# Approximate values from a learned model for possibly hypothetical materials

ML-r2SCAN with HSE06 band edges run on rhombohedral BaY2Sb2O7 (R32), O-site vacancy (VO) (remark: further charges may be stable) finished: trap level E_t − E_v (0/1-) = 3.61 eV
ML-r2SCAN with HSE06 band edges run on KBaBiWO6 (P21/m), Ge on Bi's site (remark: further charges may be stable) finished: trap level E_t − E_v (0/1-) = 2.10 eV
ML-r2SCAN+rVV10 with HSE06 band edges run on rhombohedral HgCdTeSe (R3m), Li replacing Hg (LiHg) (remark: further charges may be stable) finished: trap level E_t − E_v (0/1-) = 0.02 eV
ML-DD-RSH-CAM run on SiC (F-43m), Pt on Si's site (remark: further charges may be stable) finished: trap level E_t − E_v (0/1-) = 2.13 eV
ML-DFT-HSE06 run on ZrO2 (P21/c), Ho on Zr's site (remark: further charges may be stable; 4f levels left out) finished: trap level E_t − E_v (0/1-) = 0.55 eV
ML-r2SCAN+rVV10 with HSE06 band edges run on orthorhombic Sn2Ge2TeS3 (Pnma), S-site vacancy (VS) (remark: further charges may be stable) finished: trap level E_t − E_v (0/1-) = 0.69 eV
ML-r2SCAN with HSE06 band edges run on hexagonal Sr4Ta2O9 (P63/m), F replacing O (FO) (remark: further charges may be stable) finished: trap level E_t − E_v (0/1-) = 5.16 eV
ML-r2SCAN with HSE06 band edges run on NbRuSb (F-43m), Bi on Sb's site (remark: further charges may be stable) finished: trap level E_t − E_v (0/1-) = 1.13 eV